NiZrO3 in R3c / ML-evGW0 / predicted Eg: 4.76 eV
C8H18Cl4N2O4Pt in P21/c / ML-HSE06 hybrid DFT / predicted Eg: 3.50 eV
C₆H₁₉Mo₄O₇V in P2₁ / ML-HSE06 hybrid DFT / predicted Eg: 2.57 eV
Cd₂AsN₃ in Cmc2₁ / ML-HSE06 hybrid DFT / predicted Eg: 1.74 eV
HfTiAl₂N₂ in P2/m / ML-HSE06 hybrid DFT / predicted Eg: 0.00 eV
K₃LaO₃ in P1̄ / ML-DD-r2SCANH / predicted Eg: 4.77 eV
Ca₃Ta₄O₁₂ in Im3̄ / ML-HSE06 hybrid DFT / predicted Eg: 0.00 eV
C9F14Cl6N2O4 in P21 / ML-HSE06 hybrid DFT / predicted Eg: 5.14 eV
CaCdSbH in P4/nmm / ML-HSE06 hybrid DFT / predicted Eg: 1.04 eV
Li₂TcAgO₆ in I4̄ / ML-HSE06 hybrid DFT / predicted Eg: 1.98 eV
Rb₂₄Bi₇AuCl₄₈ in P1̄ / ML-HSEsol / predicted Eg: 1.79 eV
Mo₄N₅ in C2/m / ML-HSE06 hybrid DFT / predicted Eg: 0.00 eV
KEuPS₄ in Pnma / ML-HSE06 hybrid DFT / predicted Eg: 2.22 eV
Ag₂Bi₂PdO₆ in C2/m / ML-HSE06 hybrid DFT / predicted Eg: 1.42 eV
Ba₃Sc(BO₃)₃ in R3̄ / ML-HSE06 hybrid DFT / predicted Eg: 6.30 eV
Li₂ZnSbO₄ in P3₂21 / ML-HSE06 hybrid DFT / predicted Eg: 2.25 eV